Task: estimate the ML-r2SCAN+rVV10 result for amorphous HfO<sub>2</sub>-ZrO<sub>2</sub>-Sc<sub>2</sub>O<sub>3</sub> (molar ratio 75.3:21.6:3.1) (remark: a learned potential made the glass).
Answer: mass per unit volume 8.4 g/cm^3

Q: What does ML-r2SCAN+rVV10 give for amorphous Al59As22La19 oxide (remark: a learned potential made the glass)?
A: The mass per unit volume is 4.2 g/cm^3.

Q: What does ML-r2SCAN+rVV10 give for amorphous Sn73Si16Zn11 oxide (remark: a learned potential made the glass)?
A: The mass per unit volume is 5.8 g/cm^3.

Task: estimate the ML-r2SCAN+rVV10 result for amorphous Al<sub>2</sub>O<sub>3</sub>-La<sub>2</sub>O<sub>3</sub>-Y<sub>2</sub>O<sub>3</sub> (31 mol% La<sub>2</sub>O<sub>3</sub> and 30 mol% Y<sub>2</sub>O<sub>3</sub>, balance Al<sub>2</sub>O<sub>3</sub>) (remark: a learned potential made the glass).
Answer: mass per unit volume 4.9 g/cm^3

Task: estimate the ML-r2SCAN+rVV10 result for amorphous Sn53Ti27In20 oxide (remark: a learned potential made the glass).
Answer: mass per unit volume 6.0 g/cm^3

Q: What does ML-r2SCAN+rVV10 give for amorphous Ta<sub>0.66</sub>Si<sub>0.34</sub>O<sub>1.84</sub>N<sub>0.33</sub> (remark: a learned potential made the glass)?
A: The mass per unit volume is 6.2 g/cm^3.

Task: estimate the ML-r2SCAN+rVV10 result for amorphous As<sub>40</sub>Te<sub>38</sub>Ge<sub>14</sub>Se<sub>8</sub> (remark: a learned potential made the glass).
Answer: mass per unit volume 5.1 g/cm^3

Task: estimate the ML-r2SCAN+rVV10 result for amorphous TiO<sub>2</sub>-Ta<sub>2</sub>O<sub>5</sub>-B<sub>2</sub>O<sub>3</sub> (molar ratio 64.9:28.4:6.8) (remark: a learned potential made the glass).
Answer: mass per unit volume 5.6 g/cm^3

Task: estimate the ML-r2SCAN+rVV10 result for amorphous SrO-ZrO<sub>2</sub>-GeO<sub>2</sub> (molar ratio 48:48:4) (remark: a learned potential made the glass).
Answer: mass per unit volume 4.8 g/cm^3

Q: What does ML-DFT-r2SCAN give for amorphous Co<sub>85</sub>Bi<sub>8</sub>Al<sub>4</sub>B<sub>3</sub> (remark: a learned potential made the glass)?
A: The mass per unit volume is 9.0 g/cm^3.

Q: What does ML-r2SCAN+rVV10 give for amorphous Zn<sub>0.44</sub>Lu<sub>0.38</sub>Nb<sub>0.18</sub>O<sub>0.63</sub>N<sub>0.56</sub> (remark: a learned potential made the glass)?
A: The mass per unit volume is 7.4 g/cm^3.

Q: What does ML-r2SCAN+rVV10 give for amorphous Al<sub>2</sub>O<sub>3</sub>-HfO<sub>2</sub> (molar ratio 44.9:55.1) (remark: a learned potential made the glass)?
A: The mass per unit volume is 6.1 g/cm^3.

Q: What does ML-r2SCAN+rVV10 give for amorphous La68Zr19Hf13 oxide (remark: a learned potential made the glass)?
A: The mass per unit volume is 6.5 g/cm^3.

Q: What does ML-r2SCAN+rVV10 give for amorphous Al56Hf23Si21 oxide (remark: a learned potential made the glass)?
A: The mass per unit volume is 4.7 g/cm^3.

Q: What does ML-DFT-r2SCAN give for amorphous Rh60B40 (remark: a learned potential made the glass)?
A: The mass per unit volume is 8.6 g/cm^3.

Task: estimate the ML-r2SCAN+rVV10 result for amorphous Ti<sub>41</sub>Se<sub>30</sub>As<sub>29</sub> (remark: a learned potential made the glass).
Answer: mass per unit volume 4.8 g/cm^3

Task: estimate the ML-DFT-r2SCAN result for amorphous W40Zr30Fe30 (remark: a learned potential made the glass).
Answer: mass per unit volume 11.7 g/cm^3

Task: estimate the ML-r2SCAN+rVV10 result for amorphous SnO<sub>2</sub>-MgO (molar ratio 57:43) (remark: a learned potential made the glass).
Answer: mass per unit volume 5.5 g/cm^3

Q: What does ML-r2SCAN+rVV10 give for amorphous Ge25P5Se70 (remark: a learned potential made the glass)?
A: The mass per unit volume is 4.0 g/cm^3.

Q: What does ML-r2SCAN+rVV10 give for amorphous Ge<sub>48</sub>Sb<sub>24</sub>S<sub>14</sub>Se<sub>14</sub> (remark: a learned potential made the glass)?
A: The mass per unit volume is 5.0 g/cm^3.

Q: What does ML-r2SCAN+rVV10 give for amorphous B53Hf23Fe13Si11 oxide (remark: a learned potential made the glass)?
A: The mass per unit volume is 4.3 g/cm^3.

Task: estimate the ML-r2SCAN+rVV10 result for amorphous La<sub>2</sub>O<sub>3</sub>-Nb<sub>2</sub>O<sub>5</sub>-TiO<sub>2</sub> (molar ratio 48.3:18.3:33.3) (remark: a learned potential made the glass).
Answer: mass per unit volume 5.6 g/cm^3

Task: estimate the ML-r2SCAN+rVV10 result for amorphous Te<sub>48</sub>Se<sub>35</sub>Sb<sub>17</sub> (remark: a learned potential made the glass).
Answer: mass per unit volume 5.5 g/cm^3

Q: What does ML-r2SCAN+rVV10 give for amorphous Ta<sub>2</sub>O<sub>5</sub>-ZnO-Lu<sub>2</sub>O<sub>3</sub> (molar ratio 36.8:52.9:10.3) (remark: a learned potential made the glass)?
A: The mass per unit volume is 7.6 g/cm^3.

Q: What does ML-r2SCAN+rVV10 give for amorphous Y<sub>2</sub>O<sub>3</sub>-doped PbO (10.5 mol% Y<sub>2</sub>O<sub>3</sub>) (remark: a learned potential made the glass)?
A: The mass per unit volume is 7.6 g/cm^3.

Q: What does ML-r2SCAN+rVV10 give for amorphous In<sub>2</sub>O<sub>3</sub>-SnO<sub>2</sub>-SiO<sub>2</sub>-Ga<sub>2</sub>O<sub>3</sub> (molar ratio 35:30.7:23.4:10.9) (remark: a learned potential made the glass)?
A: The mass per unit volume is 5.9 g/cm^3.

Q: What does ML-r2SCAN+rVV10 give for amorphous Ge6Te81S13 (remark: a learned potential made the glass)?
A: The mass per unit volume is 5.3 g/cm^3.

Q: What does ML-r2SCAN+rVV10 give for amorphous Te<sub>66</sub>Sb<sub>31</sub>Se<sub>3</sub> (remark: a learned potential made the glass)?
A: The mass per unit volume is 5.9 g/cm^3.

Task: estimate the ML-r2SCAN+rVV10 result for amorphous La<sub>0.63</sub>Lu<sub>0.27</sub>Si<sub>0.1</sub>O<sub>0.98</sub>N<sub>0.38</sub> (remark: a learned potential made the glass).
Answer: mass per unit volume 6.8 g/cm^3

Task: estimate the ML-r2SCAN+rVV10 result for amorphous WO<sub>3</sub>-ZnO-SiO<sub>2</sub>-Ga<sub>2</sub>O<sub>3</sub> (molar ratio 35.1:34:24.5:6.4) (remark: a learned potential made the glass).
Answer: mass per unit volume 4.9 g/cm^3

Q: What does ML-r2SCAN+rVV10 give for amorphous SiO<sub>2</sub>-Al<sub>2</sub>O<sub>3</sub>-K<sub>2</sub>O (molar ratio 51.9:25.2:23) (remark: a learned potential made the glass)?
A: The mass per unit volume is 2.3 g/cm^3.

Task: estimate the ML-r2SCAN+rVV10 result for amorphous HfO<sub>2</sub>-Ta<sub>2</sub>O<sub>5</sub>-ZrO<sub>2</sub>-SiO<sub>2</sub> (molar ratio 67.8:9.3:15.3:7.7) (remark: a learned potential made the glass).
Answer: mass per unit volume 8.2 g/cm^3